Task: estimate the ML-DFT (r2SCAN) result for Ti0.82Si0.09Ta0.09O2.045 glass (remark: a learned potential made the glass).
Answer: energy of formation (E_form) -2.76 eV/atom

Q: What does ML-r2SCAN+D3 give for amorphous Ge10Si10Te63Se17 (remark: a learned potential made the glass)?
A: The energy of formation (E_form) is -0.01 eV/atom.

Q: What does ML-r2SCAN+D3 give for Ga2Se74Si5Te19 glass (remark: a learned potential made the glass)?
A: The energy of formation (E_form) is 0.00 eV/atom.

Task: estimate the ML-DFT (r2SCAN) result for amorphous S69Y31 oxynitride with 9% N (remark: a learned potential made the glass).
Answer: energy of formation (E_form) -2.50 eV/atom

Task: estimate the ML-r2SCAN+D3 result for Ga8S77Te15 glass (remark: a learned potential made the glass).
Answer: energy of formation (E_form) -0.05 eV/atom

Task: estimate the ML-DFT (r2SCAN) result for Sr0.54Al0.36Si0.1O1.28 glass (remark: a learned potential made the glass).
Answer: energy of formation (E_form) -3.17 eV/atom

Q: What does ML-r2SCAN+D3 give for amorphous As30Ge21Se33Te16 (remark: a learned potential made the glass)?
A: The energy of formation (E_form) is -0.01 eV/atom.

Q: What does ML-DFT (r2SCAN) give for amorphous Si81Al14Sc5 oxide (remark: a learned potential made the glass)?
A: The energy of formation (E_form) is -2.96 eV/atom.

Q: What does ML-r2SCAN+D3 give for Ge13S39Si48 glass (remark: a learned potential made the glass)?
A: The energy of formation (E_form) is -0.30 eV/atom.

Q: What does ML-DFT (r2SCAN) give for amorphous 78.8SiO2–17Al2O3–4.2Y2O3 (mol%) (remark: a learned potential made the glass)?
A: The energy of formation (E_form) is -3.02 eV/atom.

Task: estimate the ML-r2SCAN+D3 result for amorphous Si30As34Se21Te15 (remark: a learned potential made the glass).
Answer: energy of formation (E_form) -0.07 eV/atom

Task: estimate the ML-DFT (r2SCAN) result for SiTaScOxNy glass (Si:Ta:Sc = 68:20:12, O:N = 80:20) (remark: a learned potential made the glass).
Answer: energy of formation (E_form) -2.56 eV/atom

Task: estimate the ML-r2SCAN+D3 result for amorphous Sb20As4Se51S25 (remark: a learned potential made the glass).
Answer: energy of formation (E_form) -0.04 eV/atom

Task: estimate the ML-DFT (r2SCAN) result for La0.51Al0.3Si0.19O1.595 glass (remark: a learned potential made the glass).
Answer: energy of formation (E_form) -3.42 eV/atom

Task: estimate the ML-DFT (r2SCAN) result for SiTaOxNy glass (Si:Ta = 69:31, O:N = 65:35) (remark: a learned potential made the glass).
Answer: energy of formation (E_form) -2.15 eV/atom

Task: estimate the ML-r2SCAN+D3 result for As31Sb10Se59 glass (remark: a learned potential made the glass).
Answer: energy of formation (E_form) -0.05 eV/atom